Properties predicted by machine learning for known or invented materials (not calculations).

With ML-DFT-r2SCAN, we obtain for CdTlPS (C2/c, monoclinic) (temperature: 300) a r2SCAN-BTE orientationally averaged lattice thermal conductivity at 300 K in the isotopically pure limit of 2.72 W/(m K). With ML-HSE06 with spin–orbit coupling, we obtain for the Ga₀.₅₆₂₅Al₀.₄₃₇₅As/Ga₀.₆₈₇₅In₀.₃₁₂₅P heterojunction (substrate: ZnSe(110)) (remark: this method failed a lab check) an Ev(Al₀.₄₃₇₅Ga₀.₅₆₂₅As) - Ev(In₀.₃₁₂₅Ga₀.₆₈₇₅P) of 0.19 eV.